Estimates for ideal, clean interfaces

- Pnma GdScO₃(100)/Pnma SrSnO₃(001) junction: surrogate r2SCAN+rVV10 work of separation 3 J m-2
- FeB-structured HfSi(210) covered by Pt(111): surrogate r2SCAN+rVV10 (remark: this method has passed no lab check, and failed one on pairs that react) work of separation 4.78 J m-2
- R-3m PtCoO2(0001) on R-3m LiPb(11-20): surrogate r2SCAN+rVV10 work of separation 3.68 J m-2
- Im-3m W(100) on P63/mmc GaS(0001): surrogate r2SCAN+rVV10 (remark: this method failed a lab check: work of separation) work of separation 1.6 J m-2
- Fm3̄m HfO₂(110)/Pna2₁ MgSiN₂(010) junction: surrogate r2SCAN+rVV10 work of separation 1.83 J m-2
- P4/nmm Bi₂OS₂(001)/Fm3̄m NaBr(100) junction: surrogate r2SCAN+rVV10 work of separation 0.26 J m-2
- P4/mmm MnPt(001)/P6₃/mmc MoSe₂(0001) junction: surrogate r2SCAN+rVV10 (remark: this method failed a lab check: work of separation) work of separation 1.22 J m-2
- P4/mmm BaNb₄O₆(001)/R3̄m Ba₂NF(101̄4) junction: surrogate r2SCAN+rVV10 (remark: this method failed a lab check: work of separation) work of separation 2.4 J m-2
- Pm-3m ThTe(100) on I-42d CuInSe2(101): surrogate r2SCAN+rVV10 (remark: this method failed a lab check: work of separation) work of separation 2.98 J m-2
- R32 Ni₃Se₂(101̄1)/Fm3̄m Au(111) junction: surrogate r2SCAN+rVV10 work of separation 1.3 J m-2
- P4₂/mnm MoO₂(101)/P3̄m1 Ag₂F(101̄0) junction: surrogate r2SCAN+rVV10 work of separation 1.65 J m-2
- P4₂/mnm SnO₂(101)/Fm3̄m BaF₂(110) junction: surrogate r2SCAN+rVV10 work of separation 0.96 J m-2